Neural-network predictions for possibly hypothetical materials:

At the ML-r2SCAN with HSE06 band edges level, the interface between Gd₃Si₅ and In₂AsP (001) (remark: this method failed a lab check; 4f levels left out) shows an electron barrier of -0.25 eV. According to ML-r2SCAN with HSE06 band edges, the interface between PtPb₄ and Ge (001) (remark: this method failed a lab check) has an electron barrier of 0.67 eV. According to ML-r2SCAN with HSE06 band edges, the interface between Ta and GaN (0001̄) (remark: this method failed a lab check) has an electron barrier of 0.70 eV. At the ML-r2SCAN with HSE06 band edges level, the interface between Zr₃Si₂ and In₂AsP (001) (remark: this method failed a lab check) shows an electron barrier of -0.02 eV. According to ML-r2SCAN with HSE06 band edges, the interface between ZrOs₂ and Ge (001) (remark: this method failed a lab check) has an electron barrier of 0.42 eV. According to ML-r2SCAN with HSE06 band edges, the interface between HfSn and Ga₂AsSb (110) (remark: this method failed a lab check) has an electron barrier of 0.02 eV. According to ML-r2SCAN with HSE06 band edges, the interface between TiB and In₂AsP (001) (remark: this method failed a lab check) has an electron barrier of -0.05 eV. At the ML-r2SCAN with HSE06 band edges level, the interface between PtSi and 4H-SiC (0001) (remark: this method failed a lab check) shows an electron barrier of 1.83 eV. According to ML-r2SCAN with HSE06 band edges, the interface between TiFe and CdTe (001) (remark: this method failed a lab check) has an electron barrier of 0.40 eV. According to ML-r2SCAN with HSE06 band edges, InP3 on BAs(110) (remark: this method failed a lab check) has an electron barrier of 1.34 eV. According to ML-r2SCAN with HSE06 band edges, the interface between Zr₃Cu₄Si₂ and Si (001) (remark: this method failed a lab check) has an electron barrier of 0.24 eV. At the ML-r2SCAN with HSE06 band edges level, YPd3 on AlGaN2(10-10) (remark: this method failed a lab check) shows an electron barrier of 1.99 eV. According to ML-r2SCAN with HSE06 band edges, NiSi on N-terminated diamond(111) (remark: this method failed a lab check) has an electron barrier of 0.94 eV. According to ML-r2SCAN with HSE06 band edges, the interface between V₂AlC and SiGe (001) (remark: this method failed a lab check) has an electron barrier of 0.61 eV. According to ML-r2SCAN with HSE06 band edges, the interface between Zr₂Ni and H-terminated diamond (111) (remark: this method failed a lab check) has an electron barrier of 4.10 eV. At the ML-r2SCAN with HSE06 band edges level, the interface between ZrNi and Si (001) (remark: this method failed a lab check) shows an electron barrier of 0.33 eV. According to ML-r2SCAN with HSE06 band edges, the interface between VRh₃ and InAlAs₂ (001) (remark: this method failed a lab check) has an electron barrier of 0.67 eV. According to ML-r2SCAN with HSE06 band edges, the interface between Ta₂Ni and Si (001), with interfacial Sb (remark: this method failed a lab check) has an electron barrier of 0.41 eV. At the ML-r2SCAN with HSE06 band edges level, the interface between ZrNi and Cd₂SeTe (110) (remark: this method failed a lab check) shows an electron barrier of -0.29 eV. According to ML-r2SCAN with HSE06 band edges, the interface between ZrAl₃ and GaN (101̄0) (remark: this method failed a lab check) has an electron barrier of 0.72 eV. At the ML-r2SCAN with HSE06 band edges level, ErSb on 6H-SiC(000-1) (remark: this method failed a lab check; 4f levels left out) shows an electron barrier of 2.09 eV. According to ML-r2SCAN with HSE06 band edges, the interface between Sc₃CoC₄ and AlGaN₂ (101̄0) (remark: this method failed a lab check) has an electron barrier of 1.94 eV. At the ML-r2SCAN with HSE06 band edges level, the interface between AuCu₃ and Si (001), with interfacial C (remark: this method failed a lab check) shows an electron barrier of 0.57 eV. At the ML-r2SCAN with HSE06 band edges level, the interface between Nb₃Sb and 4H-SiC (0001) (remark: this method failed a lab check) shows an electron barrier of 1.00 eV. According to ML-r2SCAN with HSE06 band edges, the interface between PtAl₂ and GaAs (001) (remark: this method failed a lab check) has an electron barrier of 0.72 eV. According to ML-r2SCAN with HSE06 band edges, ScNi5 on InAlP2(001) (remark: this method failed a lab check) has an electron barrier of 0.93 eV. At the ML-r2SCAN with HSE06 band edges level, Co on Si(111) (remark: this method failed a lab check) shows an electron barrier of 0.60 eV. At the ML-r2SCAN with HSE06 band edges level, the interface between VB₂ and c-BN (110) (remark: this method failed a lab check) shows an electron barrier of 3.10 eV. At the ML-r2SCAN with HSE06 band edges level, Zr3Co on AlN(0001) (remark: this method failed a lab check) shows an electron barrier of 2.74 eV. According to ML-r2SCAN with HSE06 band edges, the interface between Pd₂Ge and GaN (101̄0) (remark: this method failed a lab check) has an electron barrier of 1.32 eV. At the ML-r2SCAN with HSE06 band edges level, the interface between TiNi and AlAs (110) (remark: this method failed a lab check) shows an electron barrier of 0.65 eV. According to ML-r2SCAN with HSE06 band edges, the interface between AgZn and AlGaN₂ (0001̄) (remark: this method failed a lab check) has an electron barrier of 2.75 eV.